Estimates, from a fitted model

ML-estimated mean atomic volume [Å³ per atom]
CdH6C5O8 [P3121]: 10.29
Cu₃BSe₂O₈Br: 13.80
Pt₄Mn₃CaO₁₂ [Im3̄]: 10.94
Rb6Tl3GaI3Br15: 37.2
Cd₀.₄Zn₀.₆Se: 24.8
Fe₆DySi₆ [P6/mmm]: 12.71
LiNiH₄Sm₂ClO₆: 10.81
CaZn3(As2O7)2: 12.57
Mn₂Sr₂BaGe₄S₁₄: 24.1
C2Cl5O: 22.3
Sm0.05Yb0.95: 40.7
Mn₃B₄Pb₂O₁₁: 11.99
CdH₄C₃OClN₃: 12.41
KSbCl₆: 29.1
H2IO2F3: 12.33
HoS2Cl0.2Br0.8O5: 17.55
CeSi2Os2: 17.24
Ag₃Er₂CsSe₅: 25.9
K2SrAs2O7: 16.09
NiB₄H₆C₃O₄: 10.48
LiMgAsH2O5: 10.56
Na₂SrMnV₁.₅Se₀.₅O₈ [P2₁/c]: 13.44
Bi₆SnP₄Cl₆: 28.0
PbYb₂Te₂: 31.6
Na2S7W2: 23.7
Cd₃V₂SrH₂O₁₀: 12.72
GaC₃SeSNCl₅: 23.4
Ca₀.₁₅Sr₀.₈₅Cr₂O₇: 15.01
Nb₆Sr₃Si₄O₂₆: 13.38
Fe₃K₂As₄O₁₂: 14.66
Sm₄Te₃O₄: 21.3
CdRb₂Ge₂S₆: 27.0